Estimated by a model fitted to DFT

formula	theory	remark	work of separation [J/m²]
Fm-3m Ag(100) deposited on C2/m Sr<sub>2</sub>Ru<sub>3</sub>O<sub>10</sub>(10-1)	ML-predicted r2SCAN+rVV10	-	1.42
Cmcm Ta<sub>3</sub>N<sub>5</sub>(001) deposited on P-1 HfZrO<sub>4</sub>(110) [baddeleyite (110)]	ML-predicted r2SCAN+rVV10	-	2.51
Fd-3m YPt2(100) on Pbcn Rh2O3(100)	ML-predicted r2SCAN+rVV10	this method failed a lab check: work of separation	3.18
Fddd SrN<sub>6</sub>(001) deposited on P-3m1 ZrS<sub>2</sub>(0001)	ML-predicted r2SCAN+rVV10	-	0.16
I4/mcm Ta<sub>5</sub>Ge<sub>3</sub>(110) deposited on Fd-3m LuRh<sub>2</sub>(110)	ML-predicted r2SCAN+rVV10	-	4.94
I4/mmm La2BiO2(101) on Pm-3m TiIr3(100)	ML-predicted r2SCAN+rVV10	-	2.5
Fm-3m Pt(100) deposited on P-3m1 SrZn<sub>2</sub>As<sub>2</sub>(10-11)	ML-predicted r2SCAN+rVV10	this method failed a lab check: work of separation	2.39
P4<sub>2</sub>/mnm MoO<sub>2</sub>(001) deposited on R-3m Pt<sub>3</sub>Te<sub>4</sub>(0001)	ML-predicted r2SCAN+rVV10	-	0.94
Fd-3m LaRh2(110) on Fd-3m YPt2(110)	ML-predicted r2SCAN+rVV10	-	4.08
Pm-3m Sr<sub>3</sub>SnO(110) deposited on P2/c ScTaO<sub>4</sub>(110)	ML-predicted r2SCAN+rVV10	this method failed a lab check: work of separation	1.39
Zr(0001) on HfSiO4(101) (zircon structure)	ML-predicted r2SCAN+rVV10	this method failed a lab check: a work of adhesion's change between two substrates	2.17
Pa-3 RuSe<sub>2</sub>(100) deposited on Fd-3m MgAl<sub>2</sub>O<sub>4</sub>(100)	ML-predicted r2SCAN+rVV10	-	1.5
Fm-3m NaF(100) on I-42d CuGaS2(110)	ML-predicted r2SCAN+rVV10	-	0.3
P4/mmm MnPt(110) deposited on Pm-3m Sc<sub>3</sub>InN(100)	ML-predicted r2SCAN+rVV10	-	3
Im-3m Ta(100) deposited on P4/mmm CuAu(001)	ML-predicted r2SCAN+rVV10	-	4.33
R-3c AlF<sub>3</sub>(10-14) deposited on I4/mcm SrS<sub>2</sub>(112)	ML-predicted r2SCAN+rVV10	-	0.88
Cmcm ScSi(010) on P-3m1 PdTe2(0001)	ML-predicted r2SCAN+rVV10	-	1.69
P2<sub>1</sub>3 RhSi(110) deposited on P4<sub>2</sub>/mmc PtS(110)	ML-predicted r2SCAN+rVV10	this method failed a lab check: work of separation	2.01
P4<sub>2</sub>/mnm MoO<sub>2</sub>(100) deposited on Pca2<sub>1</sub> HfO<sub>2</sub>(210)	ML-predicted r2SCAN+rVV10	this method failed a lab check: work of separation	2.13
P63/mmc RhTe(10-10) on Fdd2 Ba3P4(010)	ML-predicted r2SCAN+rVV10	this method failed a lab check: work of separation	0.89
Pnnm CuSe<sub>2</sub>(101) deposited on F-43m BeTe(100)	ML-predicted r2SCAN+rVV10	this method failed a lab check: work of separation	0.65
Pm-3m HoTl(111) deposited on Pbcm TlF(001)	ML-predicted r2SCAN+rVV10	this method failed a lab check: work of separation	1.72
Fm-3m Cu(100) deposited on R-3m Ge<sub>4</sub>As<sub>2</sub>Te<sub>7</sub>(0001)	ML-predicted r2SCAN+rVV10	this method failed a lab check: work of separation	1.28
Pm-3m TiRu(110) deposited on Cmc2<sub>1</sub> MoP<sub>2</sub>(111)	ML-predicted r2SCAN+rVV10	-	3.93